A fitted model's guesses for real and hypothetical materials (not first-principles results).

| Crystal | Space group | Theory | Estimated electronic band gap [eV] |
|---|---|---|---|
| Hf(SeO3)2 | P-3 | ML-HSE | 5.28 |